According to ML-DFT (r2SCAN), Rh2Si on AlN(10-10) has a specific interfacial energy of 2.2 J/m².
At the ML-hybrid DFT (HSE06) level, Mo<sub>4</sub>Ni<sub>2</sub>F [Cmcm] shows an estimated band-gap energy of 0.0 eV.
At the ML-r2SCAN+rVV10 with HSE06 band edges level, L12 VRh<sub>3</sub>(110) on a tetragonal Ba<sub>2</sub>HfS<sub>4</sub>(001) substrate (remark: this method failed a lab check) shows an n-type SBH of -0.6 eV.
At the ML-HSE06 + SOC level, In0.375Ga0.625As0.8125Sb0.1875/InP on In0.9375Al0.0625P(110) (remark: this method failed a lab check) shows a hole barrier from In<sub>0.375</sub>Ga<sub>0.625</sub>As<sub>0.8125</sub>Sb<sub>0.1875</sub> into InP of 0.7 eV.
At the ML-r2SCAN+U level, V<sub>3</sub>NaO<sub>4</sub> [C2] shows an estimated band-gap energy of 0.6 eV.
According to ML-r2SCAN+rVV10, Li<sub>2</sub>GeI<sub>4</sub> [Pbcm] has a m<sub>e</sub>* of 0.5 m₀.
According to ML-DFT (r2SCAN), a (11-21) slab of Ti<sub>6</sub>PSe<sub>2</sub> [P-62m] has a specific surface energy of 1.5 J/m².
According to ML-r2SCAN with HSE06 band edges, substitutional Si on the P site in InP [P6<sub>3</sub>mc] (remark: further charges may be stable) has a charge-state transition level (0/-1) referenced to the VBM of 0.1 eV.
According to ML-DFT (r2SCAN), Sn<sub>8</sub>Ti<sub>13</sub>N<sub>7</sub> [R-3m] has an E<sub>f</sub> of -1.1 eV atom⁻¹.
At the ML-HSEsol level, Zn<sub>8</sub>Hg<sub>4</sub>Mg<sub>3</sub>CaSe<sub>16</sub> [P-42m] shows an E<sub>f</sub> of -0.9 eV atom⁻¹.
At the ML-DFT (r2SCAN) level, a TiSi<sub>2</sub>/CdSe(000-1) stack shows a specific interfacial energy of 0.5 J/m².
According to ML-r2SCAN+rVV10 with HSE06 band edges, K(110) on LiF(001) (rock salt structure) has an n-type SBH of 4.2 eV.